Neural-network predictions for possibly hypothetical materials (not calculations).

## Cr on amorphous HfSiO4
ML-DFT (r2SCAN) results
remark: a learned potential made the glass
ideal work of separation with unrelaxed surfaces: 1.92 J/m²

## Pb3Pt on amorphous ZrO2
ML-DFT (r2SCAN) results
remark: a learned potential made the glass
ideal work of separation with unrelaxed surfaces: 0.23 J/m²

## crystalline Zr₃TiN₄/Al₂O₃
ML-DFT (r2SCAN) results
remark: a learned potential made the glass
ideal work of separation with unrelaxed surfaces: 1.63 J/m²

## crystalline HfTi/Al₂O₃
ML-DFT (r2SCAN) results
remark: a learned potential made the glass
ideal work of separation with unrelaxed surfaces: 4.25 J/m²